* melilite-type Eu2MnO7Si2: ML-r2SCAN+U shear modulus G 38 GPa
* rhombohedral Dy4GaZn3 (R-3m): ML-r2SCAN shear modulus G 40 GPa
* orthorhombic CuNiO4V (Imma): ML-r2SCAN+U+rVV10 shear modulus G 56 GPa
* tetragonal Ga3IrO16P3Sb (P422): ML-r2SCAN shear modulus G 75 GPa
* trigonal Bi2NdPb3 (P-3m1): ML-r2SCAN shear modulus G 14 GPa
* tetragonal Ba2CoO3PSc (P4/nmm): ML-r2SCAN shear modulus G 51 GPa
* tetragonal As3Te4 (P4/ncc): ML-r2SCAN shear modulus G 11 GPa
* triclinic CaHg4MgTe7Zn (P-1): ML-r2SCAN+rVV10 shear modulus G 11 GPa